The following values are all machine-learning estimates of the named functional's results, rather than calculations or measurements. Some random noise has been added.

With ML-DFT-HSE06, the complex binding energy (positive if bound) for neutral pair from neutral constituents for a complex of substitutional copper and sulfur at an interstitial site in diamond cubic silicon (Fd-3m, cubic) is 1.36 eV.
The bulk-to-interface transfer energy (dopant energy at the best interface site minus that in the semiconductor) obtained with ML-DFT-r2SCAN for Ga at a site normally held by Si at the buried interface of Y (hcp)-covered Si(111) (remark: an idealized interface) is -1.27 eV.
For a system consisting of one O atom in an interstitial position placed at the Ru (hcp)-on-Ge(100) interface (remark: an idealized interface), the ML-DFT-r2SCAN segregation energy per dopant atom is -1.1 eV.
Method: ML-DFT-r2SCAN; property: solute segregation energy (energy with the dopant at its preferred interface site less that with it in the semiconductor); structure: an interface between Os and Ge(111) containing Sn on a host lattice site (remark: an idealized interface); value: -0.19 eV.
The interfacial segregation energy (energy at the preferred interface site, taking the semiconductor interior as zero) for the Pt2Ge/Ge(111) heterointerface hosting substitutional In on the Ge site (remark: an idealized interface), according to ML-DFT-r2SCAN, is about -1.1 eV.
